Machine-learning estimates, not calculations

At the ML-r2SCAN+rVV10 level, WSi₂(101)/BaI₂(101) (remark: this method failed a lab check: work of separation) shows an interface separation energy of 0.49 J/m².

According to ML-r2SCAN+rVV10, KMgH₃(110)/CuAlSe₂(110) has an interface separation energy of 1.17 J/m².